ML estimates for known or invented materials (not first-principles results).

Calculations on the N(O) defect in V2RaO6 [C2/m, #12] (in the growth that favours it most) with ML-r2SCAN with HSE06 band edges (remark: further charges may be stable) yield a formation energy with Fermi level in mid gap of 3.84 eV. With an ML model of the study of a defect (r2SCAN+rVV10, against HSE06's band edges), we obtain for the C(P) defect in InP [F-43m, #216] (remark: further charges may be stable) a defect's formation energy in mid-gap, under the growth that favours it of 2.41 eV. With ML-r2SCAN+rVV10 with HSE06 band edges, we obtain for Se on Br's site in CaBr2·6H2O [P321] (in the growth that favours it most) (remark: further charges may be stable) a formation energy with Fermi level in mid gap of 0.73 eV. With ML-r2SCAN+rVV10 with HSE06 band edges, we obtain for Cs vacancy in Cs4Ga2TeSe7 [P21] (in the growth that favours it most) (remark: further charges may be stable) a formation energy with Fermi level in mid gap of 0.34 eV. Calculations on the Sn(Bi) defect in VBiO4 [I4_1/a, #88] (in the growth that favours it most) with ML-r2SCAN with HSE06 band edges (remark: further charges may be stable) yield a formation energy with Fermi level in mid gap of 1.05 eV. With ML-r2SCAN with HSE06 band edges, we obtain for Ca on In's site in BaIn2O4 [P21/m] (in the growth that favours it most) (remark: further charges may be stable) a formation energy with Fermi level in mid gap of 0.71 eV. With ML-r2SCAN with HSE06 band edges, we obtain for the O(Se) defect in BeCu2SiSe4 [I-42m, #121] (in the growth that favours it most) (remark: further charges may be stable) a formation energy with Fermi level in mid gap of 2.26 eV. With ML-r2SCAN+rVV10 with HSE06 band edges, we obtain for Rb vacancy in Rb2NaScSb2 [Ibam] (in the growth that favours it most) (remark: further charges may be stable) a formation energy with Fermi level in mid gap of 0.42 eV. With an ML model of the study of a defect (r2SCAN, against HSE06's band edges), we obtain for the In(Cd) defect in Ga4Cd6Cu3LiS14 [C2, #5] (remark: further charges may be stable) a defect's formation energy in mid-gap, under the growth that favours it of -0.01 eV. With ML-r2SCAN with HSE06 band edges, we obtain for the H(O) defect in BaAl2O7B2 [R32, #155] (in the growth that favours it most) (remark: further charges may be stable) a formation energy with Fermi level in mid gap of 1.56 eV. With ML-r2SCAN with HSE06 band edges, we obtain for Hg on Fe's site in HgFe10O16 [R3m] (in the growth that favours it most) (remark: further charges may be stable) a formation energy with Fermi level in mid gap of 2.12 eV. With ML-r2SCAN+rVV10 with HSE06 band edges, we obtain for Mg on Ga's site in GaAlSb2 [I-42d] (in the growth that favours it most) (remark: further charges may be stable) a formation energy with Fermi level in mid gap of 0.16 eV. Calculations on the U(Y) defect in BiY3O3 [C2/m, #12] (in the growth that favours it most) with ML-r2SCAN with HSE06 band edges (remark: further charges may be stable) yield a formation energy with Fermi level in mid gap of 0.35 eV. With an ML model of the study of a defect (r2SCAN, against HSE06's band edges), we obtain for the Pb(Tl) defect in NbTlS4 [C2/c, #15] (remark: further charges may be stable) a defect's formation energy in mid-gap, under the growth that favours it of 0.27 eV. With ML-r2SCAN+rVV10 with HSE06 band edges, we obtain for the v(U) defect in UY3K4As4S4 [P1, #1] (in the growth that favours it most) (remark: further charges may be stable) a formation energy with Fermi level in mid gap of 2.79 eV. Calculations on the Be(B) defect in stillwellite-type BaBPO5 (in the growth that favours it most) with ML-r2SCAN with HSE06 band edges (remark: further charges may be stable) yield a formation energy with Fermi level in mid gap of -1.03 eV. With ML-r2SCAN+rVV10 with HSE06 band edges, we obtain for the P(i) defect in P2O5 [Pmmn, #59] (in the growth that favours it most) (remark: further charges may be stable) a formation energy with Fermi level in mid gap of 4.81 eV. Calculations on the Gd(Zn) defect in Be3ZnTe4 [P-43m, #215] (in the growth that favours it most) with ML-r2SCAN with HSE06 band edges (remark: further charges may be stable) yield a formation energy with Fermi level in mid gap of 2.69 eV. With ML-r2SCAN+rVV10 with HSE06 band edges, we obtain for Pt on Te's site in BiSiTe3 [P-31m] (in the growth that favours it most) (remark: further charges may be stable) a formation energy with Fermi level in mid gap of 2.01 eV. With ML-r2SCAN+rVV10 with HSE06 band edges, we obtain for the Pb(Tl) defect in β-Tl2TeO3 (in the growth that favours it most) (remark: further charges may be stable) a formation energy with Fermi level in mid gap of 0.18 eV. Calculations on Te vacancy in CsNaTe5 [Cc] (in the growth that favours it most) with ML-r2SCAN+rVV10 with HSE06 band edges (remark: further charges may be stable) yield a formation energy with Fermi level in mid gap of 0.61 eV. Calculations on the La(Ca) defect in BiAgCa2S4 [Fmm2, #42] (in the growth that favours it most) with ML-r2SCAN with HSE06 band edges (remark: further charges may be stable) yield a formation energy with Fermi level in mid gap of 0.37 eV. With ML-r2SCAN with HSE06 band edges, we obtain for interstitial Ge in Bi12GeO20 [I23] (in the growth that favours it most) (remark: further charges may be stable) a formation energy with Fermi level in mid gap of 1.91 eV. Calculations on the Bi(Sc) defect in ScBiTe3 [P2_1/m, #11] (in the growth that favours it most) with ML-r2SCAN+rVV10 with HSE06 band edges (remark: further charges may be stable) yield a formation energy with Fermi level in mid gap of 0.04 eV.